In2AlSb3O9 (Pm-3m) / ML-HSE06 / predicted energy gap 2.58 eV
C8H17BrP2 (P21) / ML-HSE06 / predicted energy gap 5.34 eV
Ta2AgLaO7 (Pm) / ML-HSE06 / predicted energy gap 3.56 eV
PbMn2Ti3HfBa4O18 (I4mm) / ML-HSE06 / predicted energy gap 2.06 eV